# A fitted model's guesses for real and hypothetical materials (not first-principles results)

Mg2CrSr9 (P4/mmm) by ML-r2SCAN => shear modulus 8.9 GPa